Estimates for ideal, clean interfaces

Within ML-r2SCAN+rVV10, Pnma HfSi(210) on Fm-3m ScS(100) is found to have a work of separation (WoS) of 1.7 J/m².
Pm-3m TiRu(100) on Pm-3m ZrIr3(100) was studied in ML-r2SCAN+rVV10, where its work of separation (WoS) equals 6.09 J/m².
Within ML-r2SCAN+rVV10, an orthorhombic Pt3Ge2(001)/Td-TaIrTe4(001) junction is found to have a work of separation (WoS) of 0.55 J/m².
a hexagonal Ru(0001)/orthorhombic Ag2BaSnS4(100) junction was studied in ML-r2SCAN+rVV10 (remark: this method failed a lab check: work of separation), where its work of separation (WoS) equals 2.3 J/m².
an orthorhombic NiGe(001)/rhombohedral Ba2NF(0001) junction was studied in ML-r2SCAN+rVV10 (remark: this method failed a lab check: work of separation), where its work of separation (WoS) equals 0.78 J/m².
a hexagonal Sc2O2S(0001)/cuprite Cu2O(111) junction was studied in ML-r2SCAN+rVV10, where its work of separation (WoS) equals 1.08 J/m².
Pb(001) in contact with tungsten carbide-type MoC(10−11) was studied in ML-r2SCAN+rVV10 (remark: this method has passed no lab check, and failed one on pairs that react), where its interfacial cleavage energy equals 1.8 J/m².
P-6m2 TaN(10-11) on P213 PdGa(110) was studied in ML-r2SCAN+rVV10, where its work of separation (WoS) equals 3.33 J/m².
Within ML-r2SCAN+rVV10, I4/mmm Pt2Si(112) on Fm-3m Ir(111) is found to have a work of separation (WoS) of 3.81 J/m².
an orthorhombic Pd2B(101)/palmierite-type Sr3V2O8(01-12) junction was studied in ML-r2SCAN+rVV10 (remark: this method failed a lab check: work of separation), where its work of separation (WoS) equals 0.67 J/m².
Ag(111) in contact with Al-terminated 211 MAX-type Ta2AlC(0001) was studied in ML-r2SCAN+rVV10 (remark: this method has passed no lab check, and failed one on pairs that react), where its interfacial cleavage energy equals 2.61 J/m².
Within ML-r2SCAN+rVV10, a Cu3Au-type VIr3(100)/L12 ScRh3(100) junction is found to have a work of separation (WoS) of 7.21 J/m².
Within ML-r2SCAN+rVV10, P2/c Lu2WO6(001) on Ia-3 In2O3(110) is found to have a work of separation (WoS) of 2.58 J/m².
Within ML-r2SCAN+rVV10, a tetragonal FePt(001)/full-Heusler Co2MnAl(111) junction is found to have a work of separation (WoS) of 5.42 J/m².
Within ML-r2SCAN+rVV10, I41/amd YSi2(001) on P63/mmc MoSe2(0001) (remark: this method failed a lab check: work of separation) is found to have a work of separation (WoS) of 0.38 J/m².
Within ML-r2SCAN+rVV10, an orthorhombic IrGe(001)/rhombohedral Ni3C(11-23) junction is found to have a work of separation (WoS) of 3.32 J/m².
Im-3m Na(110) on Pm-3n V3Sb(111) was studied in ML-r2SCAN+rVV10, where its work of separation (WoS) equals 1.16 J/m².
Within ML-r2SCAN+rVV10, a cubic Co2MnGa(100)/face-centered cubic Al(110) junction is found to have a work of separation (WoS) of 4 J/m².
Within ML-r2SCAN+rVV10, an orthorhombic BiTi8O7(010)/cubic Li2Te(111) junction (remark: this method failed a lab check: work of separation) is found to have a work of separation (WoS) of 0.57 J/m².
a cubic GaAs(111)B/trigonal CaMg2Bi2(0001) junction was studied in ML-r2SCAN+rVV10, where its work of separation (WoS) equals 1.22 J/m².
a cubic NdSe(100)/hexagonal NbAu2(10-11) junction was studied in ML-r2SCAN+rVV10, where its work of separation (WoS) equals 2.04 J/m².
a cubic NiAl(110)/cubic LiZn(110) junction was studied in ML-r2SCAN+rVV10, where its work of separation (WoS) equals 2.38 J/m².
Within ML-r2SCAN+rVV10, an orthorhombic CdP2(110)/monoclinic ScTaO4(110) junction is found to have a work of separation (WoS) of 0.69 J/m².
Within ML-r2SCAN+rVV10, Rh(001) in contact with rock salt-type CaO(110) (remark: this method failed a lab check: a work of adhesion's change between two substrates) is found to have an interfacial cleavage energy of 1.77 J/m².
Within ML-r2SCAN+rVV10, P-3m1 BaMg2As2(0001) on P-3m1 CaCd2As2(0001) is found to have a work of separation (WoS) of 1.47 J/m².
a CaCu5-type ThIr5(10-10)/L12 ThRh3(110) junction was studied in ML-r2SCAN+rVV10, where its work of separation (WoS) equals 4.14 J/m².
Within ML-r2SCAN+rVV10, an orthorhombic SrN6(001)/rhombohedral CuRhO2(10-11) junction is found to have a work of separation (WoS) of 1.09 J/m².
Within ML-r2SCAN+rVV10, a tetragonal NbAs(103)/cubic Si(111) junction (remark: this method failed a lab check: work of separation) is found to have a work of separation (WoS) of 2.04 J/m².
Within ML-r2SCAN+rVV10, Sr(001) in contact with orthorhombic perovskite-type CaTiO3(100) (remark: this method failed a lab check: a work of adhesion's change between two substrates) is found to have an interfacial cleavage energy of 0.97 J/m².
a hexagonal AuSn(0001)/CaF2-type NiSi2(111) junction was studied in ML-r2SCAN+rVV10, where its work of separation (WoS) equals 2.2 J/m².
Pm-3m RuAl(110) on Pm-3m Cu3Au(110) was studied in ML-r2SCAN+rVV10, where its work of separation (WoS) equals 3.35 J/m².
a NaCl-type TbAs(100)/tetragonal ZnP2(001) junction was studied in ML-r2SCAN+rVV10 (remark: this method failed a lab check: work of separation), where its work of separation (WoS) equals 0.76 J/m².